Estimated by a model fitted to DFT

Crystal	Symmetry	Case	Theory	Remark	Result
wurtzite ZnO	P63mc	complex of a Ta_Zn substitution and a potassium interstitial	ML-HSE06	-	energy lowering upon pairing, Ta_Zn(+2) + K_i(+1) → Ta_Zn–K_i(+3) -0.93 eV
α-quartz GeO2	P3121	In in place of one Ge atom next to interstitial K	ML-estimated HSE06	-	binding energy with pair and constituents neutral 5.2 eV
germanium	-	substitutional P on the Ge sublattice diffusing with a Ge vacancy, q = -1	ML-estimated r2SCAN	-	hopping barrier for long-range diffusion 1.55 eV
4H-SiC	-	vacancy-mediated H_Si (V_Si partner) in the +1 charge state	ML-predicted r2SCAN	-	migration barrier 3.34 eV
silicon	-	B atom occupying a Si site paired with Pd in place of one Si atom	surrogate HSE06	shallow levels aren't counted	+1/0 charge-state transition energy above the VBM 0.31 eV
Y3Al5O12	Ia-3d	Ni interstitial [+1], garnet	ML-HSE06	-	kinetic barrier to long-range diffusion 0.51 eV
HfO2	Pca21	substitutional C on the O site paired with Sn at a site normally held by Hf at nearest-neighbour distance	ML-estimated HSE06	-	binding energy evaluated at mid-gap 1.15 eV
TiO2	I41/amd	interstitial Ta diffusion, anatase, charge +5	ML-estimated r2SCAN	-	activation energy for migration 2.33 eV
MgO	Fm-3m	La_Mg–V_Mg pair, q = -1, rock-salt	ML-estimated r2SCAN	-	diffusion barrier 3.09 eV
CaF2	Fm-3m	La_int with charge +3, fluorite-type	ML-r2SCAN	-	migration barrier 2.86 eV
bixbyite Sc2O3	-	Ge at a Sc site paired with an Y atom occupying a Sc site	ML-predicted HSE06	shallow levels aren't counted	+1/-1 level, VBM-referenced 4 eV
CuAu-type InGaAs2	-	vacancy left by a missing As atom paired with substitutional F on the As site at nearest-neighbour distance, an ordered alloy	ML-predicted HSE06	-	stabilization energy of the pair in F_As(+1) + v_As(+1) → F_As–v_As(+2) 0.22 eV